Surrogate-model predictions

According to surrogate HSE06 hybrid DFT, Mg on Sn's site next to Nb on Sn's site in rutile SnO2 (P42/mnm) (remark: shallow levels aren't counted) has an acceptor ionization energy (0/-) of 0.82 eV.

At the surrogate HSE06 hybrid DFT level, the Na-Na pair (Na_Hf–Naᵢ) in hafnium orthosilicate (HfSiO₄) (I4₁/amd, #141) (remark: shallow levels aren't counted) shows an E(+/0) - E_VBM of 0.34 eV.

According to estimated HSE06 hybrid DFT, the F-Te pair (F_O–Te_O) in alpha-quartz germanium oxide (remark: shallow levels aren't counted) has an E(2+/+) - E_VBM of 1.04 eV.

At the ML-estimated HSE06 hybrid DFT level, the vacancy-vacancy pair (V_Ga–V_Ga) in gallium(III) nitride (GaN) (remark: shallow levels aren't counted) shows an E(2+/+) - E_VBM of 0.35 eV.

At the ML-estimated HSE06 hybrid DFT level, a defect pair of a C interstitial defect and a vanadium interstitial defect in hafnium dioxide (HfO₂) (Pca2₁, #29) (remark: shallow levels aren't counted) shows an acceptor ionization energy (0/-) of 3.68 eV.

According to surrogate HSE06 hybrid DFT, the B-N pair (B_Ga–Nᵢ) in gallium(III) arsenide (GaAs) (remark: shallow levels aren't counted) has an acceptor ionization energy (0/-) of 0.64 eV.

At the ML-estimated HSE06 hybrid DFT level, the Bi-Sn pair (Bi_C–Sn_C) in cubic diamond (carbon) (remark: shallow levels aren't counted) shows an E(+/0) - E_VBM of 3.01 eV.

According to ML-predicted HSE06 hybrid DFT, the Nb-P pair (Nb_Al–P_N) in aluminium nitride (AlN) (remark: shallow levels aren't counted) has an E(-/2-) - E_VBM of 5.54 eV.